Machine-learning estimates for known or invented materials (not simulated directly):

We ran ML-r2SCAN on Sr2Ir3RhSn4 intermetallic [P-4m2] and found that its intensity reflection coefficient at 550 nm is 55.4 %.
When Y2CuAg3 intermetallic [P4mm] is calculated with ML-r2SCAN, the Fermi velocity vF (rms) is 6.13 ×10⁵ m/s.
We ran ML-r2SCAN on Mg14HfAl intermetallic [Amm2] and found that its imaginary part of the interband dielectric function at 1 eV is 72.
We ran ML-r2SCAN+U on lanthanum cobalt rhodium oxide (La2CoRhO6) [R-3] and found that its zero-point vibrational energy is 58.2 meV per atom.
When Cr6Si5 [Ibam] is calculated with ML-r2SCAN, the maximum plasma frequency is 1.95 eV.
When Mg5Rh2Ag intermetallic [Pbam] is calculated with ML-r2SCAN, the ΔHf (incl. SOC) is -0.31 eV per atom.
We ran ML-r2SCAN on SrCd3Ag13GeRu [P4/nmm] and found that its imaginary part of the dielectric constant at a wavelength of 633 nm is 13.5.
We ran ML-r2SCAN on Pd2Ag3Fe2TlF14 [Cc] and found that its c-axis hole effective mass is 12.8 mₑ.